1. Ir$_{5}$GeTe$_{4}$ (I4/m, no. 87): ML-r2SCAN meta-GGA predicted E$_{gap}$ 0.0 eV